formula  symmetry  functional  result
Fe4Mn4Li5Sr3O24  Cm, No. 8  ML-r2SCAN+U  spin polarization at EF 99 %
Ga2Ag2Y  I4/mmm, No. 139  ML-DFT (r2SCAN)  Poisson's coefficient ν 0.346
AlSi4As  Pmn21  ML-r2SCAN+rVV10 and r2SCAN  maximum longitudinal piezoelectric voltage coefficient 4 mV m/N
Zn3Ga2Ca2  C2/m, No. 12  ML-DFT (r2SCAN)  elastic modulus c13 30 GPa
MnSi7AsRu4  Pnma  ML-DFT (r2SCAN)  imaginary dielectric function ε2(633 nm) 13.4
Zr5Ru4Pt  P4/mmm  ML-DFT (r2SCAN)  wavelength at the reflectance minimum 461 nm
Au14ZnCs6  P1, No. 1  ML-DFT (r2SCAN)  K 31 GPa
CoLa2SrS5  I4/mcm, No. 140  ML-DFT (r2SCAN)  electron effective mass in the ab plane 1.98 m_e